Task: estimate the ML-r2SCAN result for the Cu(Y) alloy at 800 K.
Answer: segregation free energy at grain boundaries (ΔF_seg) -1.41 eV

Task: estimate the ML-r2SCAN result for Hf in Al at 800 K.
Answer: segregation free energy at grain boundaries (ΔF_seg) -0.32 eV

Q: What does ML-r2SCAN give for C solute in hcp Co at 750 K?
A: The segregation free energy at grain boundaries (ΔF_seg) is -0.55 eV.

Q: What does ML-r2SCAN give for Tl in Ag at 500 K?
A: The segregation free energy at grain boundaries (ΔF_seg) is -0.26 eV.

Q: What does ML-r2SCAN give for Bi in Co at 800 K?
A: The segregation free energy at grain boundaries (ΔF_seg) is -1.05 eV.

Q: What does ML-r2SCAN give for I solute in hcp Co at 400 K?
A: The segregation free energy at grain boundaries (ΔF_seg) is -1.18 eV.

Task: estimate the ML-r2SCAN result for the Ru(Pb) alloy at 600 K.
Answer: segregation free energy at grain boundaries (ΔF_seg) -1.01 eV

Q: What does ML-r2SCAN give for the Ir(Zr) alloy at 600 K?
A: The segregation free energy at grain boundaries (ΔF_seg) is -0.77 eV.